Neural-network predictions for known or invented materials (not first-principles results)

ML-DFT (r2SCAN) run on HfVPtGa [I-4m2] finished: CIE L* = 77.8
ML-DFT (r2SCAN) run on Pd₈SnSi₂ [Immm] finished: CIE L* = 81.0
ML-DFT (r2SCAN) run on CaMg8Cu4 [P-3] finished: CIE L* = 91.6
ML-DFT (r2SCAN) run on TiAsS [P4/nmm] finished: CIE L* = 76.1
ML-DFT (r2SCAN) run on Ti3TaCo2 [P4/mmm] finished: CIE L* = 76.9
ML-DFT (r2SCAN) run on ordered CuSn₀.₅Ge₀.₅As₂ [I-4] finished: CIE L* = 62.5
ML-DFT (r2SCAN) run on Sc₆Co₂As [Immm] finished: CIE L* = 76.8
ML-DFT (r2SCAN) run on MgAl4Sn [Pmmm] finished: CIE L* = 95.4